Machine-learning estimates, not calculations

surrogate r²SCAN+rVV10 gives Pm-3m K3OI (110) on top of P4/mmm TlAlF4 (001) a work of separation of 0.59 J/m2.
surrogate r²SCAN+rVV10 predicts that Cmcm BaPd (010) on top of Fm-3m Ag (110) has a work of separation of 1.23 J/m2.
surrogate r²SCAN+rVV10 gives Pm-3m SrTiO3 (110) on top of Pa-3 SrN2O6 (110) a work of separation of 0.68 J/m2.
surrogate r²SCAN+rVV10 predicts that Pm-3m LaSn3 (100) on top of Fm-3m Rb2PtCl6 (100) (remark: this method failed a lab check: work of separation) has a work of separation of 0.49 J/m2.
surrogate r²SCAN+rVV10 predicts that P6_3/mmc Sr (0001) on top of P-3m1 Ta2C (0001) has a work of separation of 2.08 J/m2.
surrogate r²SCAN+rVV10 predicts that Pm-3m YbIn (110) on top of Pm-3m SmRh (110) has a work of separation of 2.04 J/m2.
surrogate r²SCAN+rVV10 gives Cmcm InBr (010) on top of Fd-3m Si (111) a work of separation of 1.09 J/m2.
surrogate r²SCAN+rVV10 gives Im-3m Fe(110) on Cmc21 Ag5SbS4(110) (remark: this method failed a lab check: work of separation) a work of separation of 2.36 J/m2.
surrogate r²SCAN+rVV10 predicts that the MnP-type NiSi (111)–Cu (001) interface (remark: this method has passed no lab check, and failed one on pairs that react) has a work of separation of 3.09 J/m2.
surrogate r²SCAN+rVV10 gives Fm-3m Pt (110) on top of I-43d Y2C3 (110) a work of separation of 4.65 J/m2.
surrogate r²SCAN+rVV10 gives Pm-3m TiRu (110) on top of P4_2/m PdS (110) (remark: this method failed a lab check: work of separation) a work of separation of 2.85 J/m2.
surrogate r²SCAN+rVV10 gives R-3m RbDyO2(10-14) on F-43m BeS(110) a work of separation of 0.87 J/m2.
surrogate r²SCAN+rVV10 predicts that Im-3m Fe (110) on top of Cmcm FeAl6 (001) has a work of separation of 4.08 J/m2.
surrogate r²SCAN+rVV10 predicts that P6/mmm TaB2 (10-12) on top of Fm-3m TaC (100) has a work of separation of 3.51 J/m2.
surrogate r²SCAN+rVV10 predicts that the orthorhombic perovskite-type SrSnO3 (001)–Zn (0001) interface (remark: this method failed a lab check: a work of adhesion's change between two substrates) has a work of separation of 1.21 J/m2.
surrogate r²SCAN+rVV10 gives P6/mmm LaGa2(10-11) on Cc Cu2GeS3(010) (remark: this method failed a lab check: work of separation) a work of separation of 1.53 J/m2.